Properties predicted by machine learning for known or invented materials (not first-principles results).

At the ML-DFT-r2SCAN level, glassy Co-Si-Nb-Al (34 at.% Si, 16 at.% Nb and 7 at.% Al, balance Co) (remark: a learned potential made the glass) shows a density of 6.92 g/cm3.
At the ML-DFT-r2SCAN level, B3As2P (Cc) shows a bulk modulus K of 151 GPa.
At the ML-DFT-r2SCAN level, crystalline Ba3Pt on amorphous HfSiO4 (remark: a learned potential made the glass; this method failed a lab check) shows a metal gate effective work function of 3.59 eV.
According to ML-r2SCAN+rVV10, IGZO glass (Ga:In:Zn = 54:42:4) (remark: a learned potential made the glass) has a modulus of elasticity in tension of 112 GPa.
According to ML-r2SCAN with HSE06 band edges, BeCu/ZnO(0001) (remark: this method failed a lab check) has a barrier height ΦBn of -0.83 eV.
At the ML-DFT-r2SCAN level, the (001) surface of Be3Si2GeO9 (P21) shows an ionization energy of 7.92 eV.
According to ML-r2SCAN+rVV10, 1L PbI2 supported on NiTe2 has an unrelaxed W_sep of 0.20 J m⁻².
At the ML-DFT-r2SCAN level, WCoNi (Ima2, #46) shows a bare plasma frequency ωpl of 2.74 eV.